Output of a DFT surrogate for real and hypothetical materials (not first-principles results)

O2 Te1 in Pbca, orthorhombic, F-for-O substitution, in the growth that favours it most / ML-r2SCAN+rVV10 with HSE06 band edges (remark: further charges may be stable) / defect formation energy ΔHD,q (q = +1, EF = EV): -1.55 eV
Cl2 Ge1 Sc1 Tl1 in R3, rhombohedral / ML-hybrid DFT (HSE06) / estimated smallest direct gap: 1.31 eV
Ir10 Re3 Tc2 W5 in Aea2, orthorhombic / ML-DFT (r2SCAN) / optical reflectivity R at 450 nm: 58.5 %
ScMnGe in P4/nmm / ML-DFT (r2SCAN) / DOS spin polarization at EF: 0 %
MnSn2O6 in Pbcn / ML-hybrid DFT (HSE06) / energy of the lowest non-ferromagnetic order relative to the ferromagnetic state: -2 meV per magnetic atom
B1 C2 Hf4 in Cmcm, orthorhombic / ML-DFT (r2SCAN) / elastic constant C44: 122.3 GPa
Hf12Ga12Cu6Ir3Pd2Rh in I4/mmm / ML-DFT (r2SCAN) / DOS spin polarization at EF: 2 %
Ca1 Ge2 Sn2 in P4/nmm, tetragonal / ML-DFT (r2SCAN) / net spin moment: 0.000 μB/atom
Cu2 Mg5 Ni1 Rh2 Zr4 in P31m, trigonal / ML-DFT (r2SCAN) / net spin moment: 0.001 μB/atom
C9H14O6 in P21, monoclinic / ML-r2SCAN+rVV10 / splitting of the top two valence bands: 0.000 eV
B7H7CoNO6 in C2/c / ML-r2SCAN+rVV10 / K/μ: 1.87
Ag2 Au1 Sc2 in Cmmm, orthorhombic / ML-DFT (r2SCAN) / elastic constant C66: 43.7 GPa
LaScMnNi2Ge in P-3m1 / ML-DFT (r2SCAN) / vl: 4.78 km/s
Al7 Fe4 Fr1 O17 in P63/mmc, hexagonal / ML-r2SCAN+U / energy of the lowest non-ferromagnetic order relative to the ferromagnetic state: -128 meV per magnetic atom
Ca2MgO2I2 in I4/mmm / ML-r2SCAN+rVV10 / in-plane (ab) hole effective mass: 0.82 m_0
NbCoSi2 in Pbam / ML-DFT (r2SCAN) / largest local spin moment inside an integration sphere: 0.43 μ_B